Nb2OsC2 (niobium osmium carbide) (space group Pnma)
functional: ML-r²SCAN+rVV10
bulk modulus: 308 GPa

a-Sb4Te41Se55 (at.%)
functional: ML-r²SCAN+rVV10
remark: a learned potential made the glass
formation energy: 0.09 eV/atom

film of Fm-3m AgBr(110) on P-3m1 Ba3MgNb2O9(01-11)
functional: ML-r²SCAN+rVV10
remark: this method failed a lab check
work of separation: 0.89 J/m²

Ti2WOs intermetallic (space group Fm-3m)
functional: ML-DFT (r2SCAN)
plasma frequency: 7.26 eV

junction between Al0.8125In0.1875Sb and Ga0.625Al0.375Sb, (001) orientation, at the in-plane lattice constant of AlSb
functional: ML-HSE06 + SOC
remark: this method failed a lab check
hole barrier from the first layer into the second: -0.18 eV

a-As7Sb8Te69Se16 (at.%)
functional: an ML model of a learned potential
density: 5.62 g/cm³

YRh on 4H-SiC(0001)
functional: ML-DFT (r2SCAN)
interface energy: 1.28 J/m²

Fe2MnCa6Sr2O11 (space group P4/mmm)
functional: ML-r²SCAN+U
hole mass: 2.94 m_e

a-Ga22Si13Te65 (at.%)
functional: ML-r²SCAN+rVV10
remark: a learned potential made the glass
formation energy: -0.13 eV/atom

Sr6Y2Te8SeS3O40 (space group P-1)
functional: ML-r²SCAN+rVV10
shear modulus: 28.8 GPa

Y2Cr2C3 (space group C2/m)
functional: ML-DFT (r2SCAN)
bulk modulus: 148 GPa

CsAlTe2 (cesium aluminum telluride) (space group C2/m), cesium-site vacancy (V_{Cs})
functional: ML-r²SCAN+rVV10 with HSE06 band edges
remark: further charges may be stable
transition level above valence band (0/-1): 0.51 eV